Surrogate-model predictions

Compound  Symmetry  Case  Functional  Remark  Result
α-quartz GeO₂  -  Mg_Ge–Be_Ge  surrogate hybrid DFT (HSE06)  shallow levels aren't counted  double acceptor level (−2/−1) above E_v 3.34 eV
hexagonal GaN  -  Gaᵢ–V_N  surrogate hybrid DFT (HSE06)  shallow levels aren't counted  double donor level (+1/+2) above E_v 2.4 eV
quartz (O₂Si)  P3₂21  P_O–O_Si  surrogate hybrid DFT (HSE06)  shallow levels aren't counted  triple acceptor level (−3/−2) above E_v 7.08 eV
corundum (Al₂O₃)  -  Cuᵢ–Be_Al  ML-estimated hybrid DFT (HSE06)  shallow levels aren't counted  double donor level (+1/+2) above E_v 1.18 eV
cubic diamond (C)  -  Naᵢ–S_C  ML-hybrid DFT (HSE06)  shallow levels aren't counted  donor level (0/+1) above E_v 3.59 eV
4H-CSi  -  N_Si–K_C  ML-hybrid DFT (HSE06)  shallow levels aren't counted  transition level (+3/+4) above E_v 0.05 eV
cubic GaP  -  Cᵢ–F_P  ML-predicted hybrid DFT (HSE06)  shallow levels aren't counted  donor level (0/+1) above E_v 0.52 eV
monoclinic HfO₂  P2₁/c  Fe_Hf–Ca_Hf  surrogate hybrid DFT (HSE06)  shallow levels aren't counted  double acceptor level (−2/−1) above E_v 1.71 eV